# A fitted model's guesses (not simulated directly)

Q: What does ML-r2SCAN+rVV10 give for B1 Na1 Se3 (Cc)?
A: The formation energy is -0.5 eV atom⁻¹.

Task: estimate the ML-r2SCAN with HSE06's shift result for amorphous Hf76Sr12La12 oxide (remark: a learned potential made the glass; this method failed a lab check).
Answer: estimated band gap energy by the Tauc method 5.5 eV

Q: What does ML-DFT-r2SCAN give for TiSb on ZnO(000-1)?
A: The areal energy density of the interface is -2.4 J/m^2.

Q: What does ML-DFT-HSE06 give for Si24.6Y8.5Sr2.5O64.4 glass (remark: a learned potential made the glass)?
A: The estimated band gap including tail states is 5.8 eV.

Task: estimate the ML-r2SCAN+rVV10 result for the (100) surface plane of rock-salt CaPo.
Answer: VBM depth below vacuum 4.7 eV

Q: What does ML-r2SCAN+rVV10 give for CsLaNb4P2S22 (P21)?
A: The m_e* is 7 m_e.

Q: What does an ML model of a dielectric-dependent hybrid+SOC give for Ba0.5Ca0.5ZrO3/SrZr0.75Hf0.25O3 on Ba0.5Pb0.5Hf0.5Ti0.5O3(001) (remark: this method failed a lab check)?
A: The barrier height for holes going from Ba0.5Ca0.5ZrO3 to SrZr0.75Hf0.25O3 is 0.0 eV.

Q: What does ML-DFT-r2SCAN give for Ce2 Os3 Si1 (R-3m)?
A: The resistivity ρ at 300 K is 75 μΩ-cm.

Task: estimate the ML-r2SCAN with HSE06 band edges result for interstitial Lu in Lu4Sc2O9 (P21/c) (remark: further charges may be stable).
Answer: ε(1+/0) − E_v 5.1 eV

Q: What does ML-DFT-r2SCAN give for Y5MgIn5Co2Pd2 (Fm-3m)?
A: The estimated band gap is 0.0 eV.

Task: estimate the ML-r2SCAN+rVV10 result for the (310) surface plane of Ba2 Ga1 S5 Sn1 (Cmc2_1).
Answer: work function 4.3 eV

Task: estimate the ML-r2SCAN+rVV10 result for Ca1 Cu1 S2 Te1 Y1 (P-1).
Answer: m_e* 0.6 m_e